ML-r2SCAN meta-GGA gives V4Ir5Bi5 (I-4, #82) a bulk modulus B0 of 138 GPa. ML-HSE06 hybrid DFT gives the point defect S(Ge) in Ag2GeS3 (Cc, #9) (remark: further charges may be stable) a (0/-) acceptor level above the valence band of 0.96 eV. ML-r²SCAN+rVV10 gives Ba2YGeSe5 (R3m, #160) an estimated band gap Eg of 0.00 eV. ML-r²SCAN+U gives Fe3W(SiO4)6 (R3) a bulk modulus B0 of 38.4 GPa. ML-r²SCAN+rVV10 with HSE06 band edges predicts that orthorhombic ZnSiN2(100) with an orthorhombic CrB4(001) overlayer (remark: this method failed a lab check) has an electron barrier height of 2.22 eV. ML-r2SCAN meta-GGA predicts that Hf62Si18Cu12Ti8 amorphous alloy (remark: a learned potential made the glass) has a ΔEf of -0.25 eV atom⁻¹. ML-r²SCAN+rVV10 with HSE06 band edges predicts that the point defect Rb(Fr) in Fr2RbYCl6 (I-4m2, #119) (under the most favorable growth conditions for the defect) (remark: further charges may be stable) has a formation energy with the Fermi level at midgap of 0.17 eV. ML-r2SCAN meta-GGA gives CaFeSn4 (I4/mcm, #140) a plasma frequency of 2.25 eV.